ML-hybrid DFT (HSE06) predicts that Co2OF3 (Imma) has a high-frequency dielectric constant ε∞ of 3.6.

ML-hybrid DFT (HSE06) predicts that YAu2CN2F6 (P2_1) has a high-frequency dielectric constant ε∞ of 3.1.

ML-DFT (r2SCAN) predicts that La4Ti3O12 (R-3) has a high-frequency dielectric constant ε∞ (r2SCAN) of 5.4.

ML-DFT (r2SCAN) predicts that BaB2O4 (BBO) (P4_2/nmc) has a high-frequency dielectric constant ε∞ of 2.8.

ML-DFT (r2SCAN) predicts that OsSi (osmium monosilicide) (P2_13) has a high-frequency dielectric constant ε∞ (r2SCAN) of 21.

ML-r2SCAN+rVV10 and HSE06 gives CsGdHgSe3 (Cmcm) a high-frequency dielectric constant ε∞ of 5.6.

ML-DFT (r2SCAN) predicts that Ca2CdS3 (C2/c) has a high-frequency dielectric constant ε∞ (r2SCAN) of 5.5.

ML-hybrid DFT (HSE06) gives MgAlOAs (Pca21) a high-frequency dielectric constant ε∞ of 5.5.

ML-r2SCAN+rVV10 and HSE06 predicts that K8PuFeBr14 (P-1) has a high-frequency dielectric constant ε∞ of 2.8.

ML-DFT (r2SCAN) gives RbInTe2 (I-42d) a high-frequency dielectric constant ε∞ (r2SCAN) of 5.7.

ML-hybrid DFT (HSE06) predicts that RbCeTe2 (R-3m) has a high-frequency dielectric constant ε∞ of 5.2.

ML-hybrid DFT (HSE06) predicts that Yb3BO6 (Pnma) has a high-frequency dielectric constant ε∞ of 3.6.

ML-DFT (r2SCAN) gives Ba3CdSe4 (C2) a high-frequency dielectric constant ε∞ (r2SCAN) of 5.4.

ML-DFT (r2SCAN) gives NaTbTe2 (R-3m) a high-frequency dielectric constant ε∞ of 6.6.

ML-DFT (r2SCAN) gives CsBrO3 (cesium bromate) (R3m) a high-frequency dielectric constant ε∞ of 2.7.

ML-hybrid DFT (HSE06) predicts that La2Mg5ZnN6 (C2/m) has a high-frequency dielectric constant ε∞ of 6.0.

ML-DFT (r2SCAN) predicts that NiMg3O4 (Pm-3m) has a high-frequency dielectric constant ε∞ (r2SCAN) of 3.7.

ML-r2SCAN and PBEsol+U gives Na4Ca4InHS16 (P2_1/c) a high-frequency dielectric constant ε∞ of 5.0.

ML-hybrid DFT (HSE06) predicts that Li2SiAs2 (Ibam) has a high-frequency dielectric constant ε∞ of 8.

ML-hybrid DFT (HSE06) predicts that Li2ZnSiO4 (Pc) has a high-frequency dielectric constant ε∞ of 2.7.

ML-r2SCAN+U and HSE06 predicts that CaRu2O5 (C2/c) has a high-frequency dielectric constant ε∞ of 7.9.

ML-hybrid DFT (HSE06) gives C5H4CuNS (C2/c) a high-frequency dielectric constant ε∞ of 3.7.

ML-DFT (r2SCAN) predicts that Na2CuSb (Cmcm) has a high-frequency dielectric constant ε∞ (r2SCAN) of 10.

ML-hybrid DFT (HSE06) predicts that HgCdBe3Se5 (P2_1) has a high-frequency dielectric constant ε∞ of 6.3.

ML-DFT (r2SCAN) gives Na3AsSe4 (R3m) a high-frequency dielectric constant ε∞ of 4.9.

ML-hybrid DFT (HSE06) gives Sr2CaMgZn2N4 (P63mc) a high-frequency dielectric constant ε∞ of 5.7.

ML-DFT (r2SCAN) predicts that SrYGeBO6 (P21/c) has a high-frequency dielectric constant ε∞ (r2SCAN) of 3.3.

ML-DFT (r2SCAN) gives Hf3ZrAs4IrRh3 (F-43m) a high-frequency dielectric constant ε∞ of 17.

ML-DFT (r2SCAN) gives BaAgScS3 (Cmcm) a high-frequency dielectric constant ε∞ of 6.7.

ML-hybrid DFT (HSE06) gives CrCo2As3F18 (Cmmm) a high-frequency dielectric constant ε∞ of 2.2.

ML-r2SCAN and r2SCAN+rVV10 predicts that B2SeS2 (P-1) has a high-frequency dielectric constant ε∞ of 5.2.

ML-HSEsol predicts that Sr2CdO2Br2 (C2/m) has a high-frequency dielectric constant ε∞ of 3.5.